ML estimates for known or invented materials (not calculations).

With ML-r2SCAN, we obtain for Ca3SnO4 (R3m) (at 300 K) a monoisotopic lattice thermal conductivity of 6 W/(m K).

Calculations on C₄H₅GdN₂O₇S (Pm, #6) (temperature: 300 K) with ML-r2SCAN yield a monoisotopic lattice thermal conductivity of 1.4 W/(m K).

Calculations on Cu2CdGeTeS3 (C2) (temperature: 300) with ML-r2SCAN yield a Tr(κ_L)/3 of the isotopically pure material at 300 K (BTE, r2SCAN functional) of 4 W/(m K).

Calculations on ScVPt₂Sn₂ intermetallic (Pmn2₁, #31) (temperature: 300) with ML-r2SCAN yield a Tr(κ_L)/3 of the isotopically pure material at 300 K (BTE, r2SCAN functional) of 9 W/(m K).

Calculations on CuBeGeO4 (Pnma) (temperature: 300) with ML-r2SCAN yield a Tr(κ_L)/3 of the isotopically pure material at 300 K (BTE, r2SCAN functional) of 13 W/(m K).

Calculations on Li₃Co₅BiO₁₂ (lithium cobalt bismuth oxide) (R-3m, #166) (temperature: 300 K) with ML-r²SCAN+U yield a monoisotopic lattice thermal conductivity of 18 W/(m K).

With ML-r2SCAN, we obtain for NaLu₂AgMg₈S₁₂ (Pm, #6) a Tr(κ_L)/3 of the isotopically pure material at 300 K (BTE, r2SCAN functional) of 1.3 W/(m K).

Calculations on Sr2Ca2HfZrO8 (R-3) (at 300 K) with ML-r2SCAN yield a monoisotopic lattice thermal conductivity of 4 W/(m K).